Estimated by a model fitted to DFT

| Formula | Space group | System | Method | Remark | (3+/+) CTL above the VBM [eV] |
|---|---|---|---|---|---|
| cubic Sc₂O₃ | Ia3̄ | P-F pair (P_Sc–F_O) | ML-HSE06 | shallow levels aren't counted | 3.59 |